Predictions of a model fitted to DFT for known or invented materials (not simulated directly):

Calculations on a dilute V dopant in Sn [Fd-3m] with ML-r²SCAN yield a heat of solution from its element of 1.8 eV.

Calculations on a dilute Nb dopant in Ir [Fm-3m] with ML-r²SCAN yield a heat of solution from its element of -2.2 eV.

With ML-r²SCAN, we obtain for a dilute V dopant in Fe [P63/mmc] a heat of solution from its element of -0.4 eV.

With ML-r²SCAN, we obtain for a dilute Bi dopant in Ti [P63/mmc] a heat of solution from its element of -0.4 eV.

Calculations on a dilute La dopant in face-centered cubic Zn with ML-r²SCAN yield a heat of solution from its element of 0.2 eV.

With ML-r²SCAN, we obtain for a dilute Nb dopant in A15 W a heat of solution from its element of 0.1 eV.

Calculations on a dilute Al solute in Au [I-43m] with ML-r²SCAN yield a heat of solution from its element of -0.9 eV.

Calculations on a dilute S dopant in Ni with ML-r²SCAN yield a heat of solution from its element of 0.4 eV.

Calculations on a dilute P solute in Ta [Im-3m] with ML-r²SCAN yield a heat of solution from its element of -0.7 eV.

With ML-r²SCAN+rVV10, we obtain for a dilute Pd dopant in Ge [R-3m] a heat of solution from its element of 0.3 eV.

With ML-r²SCAN, we obtain for a dilute W solute in Nb [Im-3m] a heat of solution from its element of 0.0 eV.

Calculations on a dilute Ga dopant in bcc Cr with ML-r²SCAN yield a heat of solution from its element of -0.2 eV.

With ML-r²SCAN, we obtain for a dilute P dopant in fcc Co a heat of solution from its element of -0.6 eV.

With ML-r²SCAN, we obtain for a dilute Ga solute in Hf [P63/mmc] a heat of solution from its element of -0.6 eV.

With ML-r²SCAN, we obtain for a dilute Sr dopant in In [I4/mmm] a heat of solution from its element of -1.4 eV.

Calculations on a dilute Ti dopant in Mo with ML-r²SCAN yield a heat of solution from its element of -1.0 eV.